ML-r2SCAN+rVV10 predicts that amorphous La61W24Ga15 oxide (remark: a learned potential made the glass) has a mass density ρ_m of 6.33 g/cc.